Estimates for ideal, clean interfaces

{"compound": "tetragonal Cu2CdSiTe4 (103) covered by tetragonal FePt (001)", "method": "ML-r2SCAN+rVV10", "remark": "this method failed a lab check: work of separation", "ideal work of separation [J m⁻²]": 2.59}
{"compound": "orthorhombic TcP3 (100) covered by tetragonal TiGa3 (001)", "method": "ML-r2SCAN+rVV10", "remark": "this method failed a lab check: work of separation", "ideal work of separation [J m⁻²]": 2.54}